Estimates for ideal, clean interfaces

According to ML-r2SCAN+rVV10, PdCoO<sub>2</sub> (01-12)/KCl (110) (remark: this method failed a lab check: work of separation) has a work of separation of 0.8 J/m². At the ML-r2SCAN+rVV10 level, a Pb (111)/LiTaO<sub>3</sub> (10−10) stack (remark: this method failed a lab check: a work of adhesion's change between two substrates) shows a work of separation of 0.5 J/m². At the ML-r2SCAN+rVV10 level, Pm-3m Pd3Sn(111) on Pnnm RuP2(010) (remark: this method failed a lab check: work of separation) shows a work of separation of 2.9 J/m². According to ML-r2SCAN+rVV10, WB (112)/TiN (100) has a work of separation of 2.6 J/m². At the ML-r2SCAN+rVV10 level, SrHg (100)/Cu<sub>2</sub>ZnGeSe<sub>4</sub> (001) (remark: this method failed a lab check: work of separation) shows a work of separation of 2.3 J/m². At the ML-r2SCAN+rVV10 level, an I222 Ag2BaSnSe4(010)/I4/mmm Pr2O2Te(101) junction shows a work of separation of 0.6 J/m². According to ML-r2SCAN+rVV10, PdGa (100)/AgSbF<sub>6</sub> (100) (remark: this method failed a lab check: work of separation) has a work of separation of 1.1 J/m². At the ML-r2SCAN+rVV10 level, P4/mbm Hf3Si2(100) on Pm-3m LaPd3(111) shows a work of separation of 3.3 J/m². At the ML-r2SCAN+rVV10 level, Ir<sub>3</sub>Si (110)/TaTe<sub>2</sub> (20-1) shows a work of separation of 1.8 J/m². According to ML-r2SCAN+rVV10, PrH<sub>2</sub> (111)/tetragonal BaTiO<sub>3</sub> (100) (remark: this method failed a lab check: work of separation) has a work of separation of 1.6 J/m². At the ML-r2SCAN+rVV10 level, cubic TaN (100)/Ba<sub>2</sub>CaWO<sub>6</sub> (110) (remark: this method failed a lab check: work of separation) shows a work of separation of 2 J/m². According to ML-r2SCAN+rVV10, Nb<sub>3</sub>Te (110)/Rb<sub>2</sub>S (110) (remark: this method failed a lab check: work of separation) has a work of separation of 1.3 J/m². At the ML-r2SCAN+rVV10 level, P63/mmc Re(10-10) on F-43m CuCl(110) (remark: this method failed a lab check: work of separation) shows a work of separation of 1.9 J/m². At the ML-r2SCAN+rVV10 level, a NiAl (110)/Ni<sub>2</sub>B (101) stack (remark: this method has passed no lab check, and failed one on pairs that react) shows a work of separation of 4 J/m². According to ML-r2SCAN+rVV10, Fd-3m Bi2Ir2O7(110) on Pm-3m Ni3Ge(110) has a work of separation of 3.3 J/m². According to ML-r2SCAN+rVV10, Nb<sub>5</sub>Se<sub>4</sub> (100)/MgCN<sub>2</sub> (01-12) (remark: this method failed a lab check: work of separation) has a work of separation of 0.2 J/m². At the ML-r2SCAN+rVV10 level, a P63/mmc BaNiO3(11-20)/P42/ncm AuI(001) junction shows a work of separation of 0.4 J/m². At the ML-r2SCAN+rVV10 level, Y<sub>5</sub>Ge<sub>3</sub> (0001)/TaB<sub>2</sub> (10-11) shows a work of separation of 2.5 J/m². At the ML-r2SCAN+rVV10 level, Be (0001)/Ni<sub>3</sub>C (01-12) shows a work of separation of 4.2 J/m². According to ML-r2SCAN+rVV10, ThGe (100)/NbC (100) has a work of separation of 2 J/m². At the ML-r2SCAN+rVV10 level, WSe<sub>2</sub> (0001)/SrGa<sub>2</sub>Te<sub>4</sub> (010) shows a work of separation of 0.3 J/m². At the ML-r2SCAN+rVV10 level, Sr<sub>2</sub>Nb<sub>2</sub>O<sub>7</sub> (010)/ZnAl<sub>2</sub>O<sub>4</sub> (100) shows a work of separation of 1.2 J/m². According to ML-r2SCAN+rVV10, LaZn<sub>5</sub> (0001)/Sb<sub>2</sub>Te<sub>2</sub>Se (0001) (remark: this method failed a lab check: work of separation) has a work of separation of 1.1 J/m². According to ML-r2SCAN+rVV10, HoTe (100)/AuSn (10-11) has a work of separation of 1.4 J/m².